{"formula": "W8Mo7ReS32", "sg": "P-6m2, No. 187", "xc": "ML-r2SCAN+rVV10 and r2SCAN", "largest longitudinal e [C/m²]": 0.04}
{"formula": "Ga3PO4", "sg": "P63", "xc": "ML-r2SCAN", "largest longitudinal e [C/m²]": 0.37}
{"formula": "Na2SbNbO6", "sg": "R3", "xc": "ML-r2SCAN", "largest longitudinal e [C/m²]": 1.18}
{"formula": "ScLiGeS4", "sg": "Cm, No. 8", "xc": "ML-r2SCAN+rVV10 and r2SCAN", "largest longitudinal e [C/m²]": 0.39}
{"formula": "AlGa3N4", "sg": "P-43m, No. 215", "xc": "ML-r2SCAN", "largest longitudinal e [C/m²]": 0.46}
{"formula": "CaNiO2", "sg": "P-421m", "xc": "ML-r2SCAN+U and HSE06", "largest longitudinal e [C/m²]": 0.49}
{"formula": "Sn9Zn5Se4S10", "sg": "P3m1, No. 156", "xc": "ML-r2SCAN+rVV10 and r2SCAN", "largest longitudinal e [C/m²]": 0.81}
{"formula": "P2SO6", "sg": "P21212, No. 18", "xc": "ML-r2SCAN+rVV10 and r2SCAN", "largest longitudinal e [C/m²]": 0.08}
{"formula": "AlMg2SbO6", "sg": "R3, No. 146", "xc": "ML-r2SCAN", "largest longitudinal e [C/m²]": 0.42}
{"formula": "InSrBaSbO6", "sg": "R3, No. 146", "xc": "ML-r2SCAN", "largest longitudinal e [C/m²]": 0.47}
{"formula": "MgNa4B2Se6", "sg": "C2, No. 5", "xc": "ML-r2SCAN", "largest longitudinal e [C/m²]": 0.21}
{"formula": "LaBaGe4N7", "sg": "P63mc, No. 186", "xc": "ML-r2SCAN", "largest longitudinal e [C/m²]": 0.35}
{"formula": "WAg2Se4", "sg": "I-42m, No. 121", "xc": "ML-r2SCAN+rVV10 and r2SCAN", "largest longitudinal e [C/m²]": 0.05}
{"formula": "MgHgGe2P4", "sg": "I-4, No. 82", "xc": "ML-r2SCAN", "largest longitudinal e [C/m²]": 0.12}
{"formula": "CdSe", "sg": "R3m, No. 160", "xc": "ML-r2SCAN+rVV10 and r2SCAN", "largest longitudinal e [C/m²]": 0.30}
{"formula": "Mo2GdCaO8", "sg": "I-4, No. 82", "xc": "ML-r2SCAN+U and HSE06", "largest longitudinal e [C/m²]": 0.26}
{"formula": "SnGeSi2", "sg": "I-42d, No. 122", "xc": "ML-r2SCAN", "largest longitudinal e [C/m²]": 0.01}
{"formula": "InPtCaF6", "sg": "P42nm, No. 102", "xc": "ML-r2SCAN", "largest longitudinal e [C/m²]": 0.06}
{"formula": "Cs3Nb3O6(BO3)2", "sg": "P31m", "xc": "ML-r2SCAN", "largest longitudinal e [C/m²]": 3.15}
{"formula": "AgCd2GaS4", "sg": "Cmc21", "xc": "ML-r2SCAN", "largest longitudinal e [C/m²]": 0.39}
{"formula": "MgZrN2", "sg": "P3m1", "xc": "ML-r2SCAN", "largest longitudinal e [C/m²]": 2.38}
{"formula": "ZnLiAs", "sg": "F-43m, No. 216", "xc": "ML-r2SCAN", "largest longitudinal e [C/m²]": 0.71}
{"formula": "YTa2O5N", "sg": "Pmn21", "xc": "ML-r2SCAN+U and HSE06", "largest longitudinal e [C/m²]": 1.97}
{"formula": "ScGeTaO6", "sg": "P312, No. 149", "xc": "ML-r2SCAN", "largest longitudinal e [C/m²]": 0.49}